Machine-learning estimates, not calculations

## zinc blende gallium(III) antimonide (F-43m, #216), interstitial palladium (Pd_i) diffusion, q = 0
estimated DFT-r2SCAN results
migration barrier: 0.3 eV

## zinc blende ZnS (F-43m, #216), interstitial fluorine (F_i) diffusion, q = -1
surrogate DFT-HSE06 results
migration barrier: 1.2 eV

## wurtzite beryllium monoxide (P63mc, #186), diffusion of beryllium-site tungsten via beryllium vacancies, q = -1
estimated DFT-r2SCAN results
migration barrier: 2.67 eV

## bixbyite yttrium sesquioxide (Ia-3, #206), interstitial fluorine (F_i) diffusion, q = +1
ML-DFT-HSE06 results
migration barrier: 2.53 eV

## SiC (F-43m), As migration by the interstitial mechanism, 3C, charge -1
surrogate DFT-r2SCAN results
migration barrier: 1.82 eV

## monoclinic zirconium(IV) oxide (P21/c, #14), interstitial copper (Cu_i) diffusion, q = 0
surrogate DFT-r2SCAN results
migration barrier: 1.87 eV

## MgO (Fm-3m), Sb migration by the interstitial mechanism, rock-salt, charge +1
ML-predicted DFT-r2SCAN results
migration barrier: 0.83 eV